Within ML-r2SCAN+rVV10, Bi(0001) in contact with B-ended Ta$_2$B(001) (CuAl2 structure) is found to have an equilibrium interface separation d$_{eq}$ of 1.9 Å.
Within ML-r2SCAN+rVV10, Pb(111) in contact with B-ended NbB$_2$(0001) (aluminium diboride structure) is found to have an equilibrium interface separation d$_{eq}$ of 2.5 Å.
Co(0001) in contact with Mo-ended MoC(0001) (tungsten carbide structure) was studied in ML-r2SCAN+rVV10, where its equilibrium interface separation d$_{eq}$ equals 2.2 Å.
Within ML-r2SCAN+rVV10, Nb(110) in contact with Ta-ended TaN(10$\bar{1}$2) (tungsten carbide structure) is found to have an equilibrium interface separation d$_{eq}$ of 2.0 Å.
Zn(0001) on WO2(100) (tugarinovite structure) was studied in ML-r2SCAN+rVV10, where its equilibrium interface separation d$_{eq}$ equals 2.2 Å.
Ir(111) on Ti2N(111) (anti-rutile structure) was studied in ML-r2SCAN+rVV10, where its equilibrium interface separation d$_{eq}$ equals 2.1 Å.
Within ML-r2SCAN+rVV10, TiN(001) on Mo-ended Mo3Si(001) (A15 structure) is found to have an equilibrium interface separation d$_{eq}$ of 2.0 Å.
Ce(001) in contact with SrO-ended SrTiO$_3$(001) (cubic perovskite structure) was studied in ML-r2SCAN+rVV10, where its equilibrium interface separation d$_{eq}$ equals 2.6 Å.
CuAu(101) in contact with Li-ended LiAlO$_2$(101) (γ-LiAlO2 structure) was studied in ML-r2SCAN+rVV10, where its equilibrium interface separation d$_{eq}$ equals 1.9 Å.
Zn(0001) in contact with MgWO$_4$($\bar{1}$11) (wolframite structure) was studied in ML-r2SCAN+rVV10, where its equilibrium interface separation d$_{eq}$ equals 2.4 Å.
Within ML-r2SCAN+rVV10, CoAl(110) in contact with B-ended NbB$_2$(0001) (aluminium diboride structure) is found to have an equilibrium interface separation d$_{eq}$ of 1.7 Å.
Cd(0001) in contact with Si$_3$N$_4$(0001) (β-silicon nitride structure) was studied in ML-r2SCAN+rVV10, where its equilibrium interface separation d$_{eq}$ equals 2.3 Å.
Within ML-r2SCAN+rVV10, Cr(110) on Mg-ended MgB2(0001) (aluminium diboride structure) is found to have an equilibrium interface separation d$_{eq}$ of 2.5 Å.
Ta(110) in contact with MoC(10$\bar{1}$0) (tungsten carbide structure) was studied in ML-r2SCAN+rVV10, where its equilibrium interface separation d$_{eq}$ equals 1.6 Å.
Within ML-r2SCAN+rVV10, Co(0001) in contact with Ta-ended Ta$_2$N(0001) (ε-Fe2N structure) is found to have an equilibrium interface separation d$_{eq}$ of 2.1 Å.
Within ML-r2SCAN+rVV10, La(111) on ZrO2(001) (tetragonal zirconia structure) is found to have an equilibrium interface separation d$_{eq}$ of 1.7 Å.